Estimated by a model fitted to DFT

Calculations on Fd-3m Bi2Ir2O7(111) on Fm-3m Mg2Sn(111) with surrogate r2SCAN+rVV10 (remark: this method failed a lab check: work of separation) yield a work of separation (WoS) of 2 J m-2.
With surrogate r2SCAN+rVV10, we obtain for a Mg (0001) coating on HfSi (111) (remark: this method has passed no lab check, and failed one on pairs that react) an interfacial cleavage energy of 1.86 J m-2.
With surrogate r2SCAN+rVV10, we obtain for a film of Pm$\bar{3}$m TmAu (110) on Fm$\bar{3}$m Rb$_{2}$SnCl$_{6}$ (110) (remark: this method failed a lab check: work of separation) a work of separation (WoS) of 1.58 J m-2.
Calculations on a film of P6$_{3}$/mmc Cr$_{2}$AlC (0001) on Fm$\bar{3}$m Pd (111) with surrogate r2SCAN+rVV10 yield a work of separation (WoS) of 5.99 J m-2.
With surrogate r2SCAN+rVV10, we obtain for a film of P6$_{3}$/mmc Pm (0001) on P6$_{3}$/mcm Ti$_{5}$Si$_{3}$ (0001) a work of separation (WoS) of 2.84 J m-2.
Calculations on a film of Fm$\bar{3}$m MgSe (100) on Fdd2 Ba$_{3}$P$_{4}$ (110) with surrogate r2SCAN+rVV10 yield a work of separation (WoS) of 0.47 J m-2.
With surrogate r2SCAN+rVV10, we obtain for I4/mmm MoSi2(110) on Pm-3n Nb3Sn(111) a work of separation (WoS) of 4.13 J m-2.
Calculations on a film of Fd$\bar{3}$m LiZn (100) on P6$_{3}$/mmc Tc (10$\bar{1}$1) with surrogate r2SCAN+rVV10 yield a work of separation (WoS) of 3.15 J m-2.